Output of a DFT surrogate (not first-principles results).

| Formula | Space group | Method | Predicted band gap Eg [eV] |
|---|---|---|---|
| CoPaSe4 | P2/m | ML-r2SCAN+rVV10 | 0.12 |
| K2Si(OH)6 | R-3 | ML-r2SCAN+rVV10 | 5.73 |
| Mn2GeSn | P63/mmc | ML-GGA-PBEsol | 0.00 |
| PbCu2O2 | Cccm | ML-optB86b-vdW | 0.58 |
| LaS2 | P21/c | ML-vdW-DF3-opt2 | 0.47 |
| Ba4Ra4HfZr7O24 | I4/mmm | ML-SCAN | 3.71 |
| Rb2Se2 | P-62m | ML-r2SCAN+rVV10 | 1.14 |
| Ca4S3Cl2 | C2/m | ML-r2SCAN+rVV10 | 3.30 |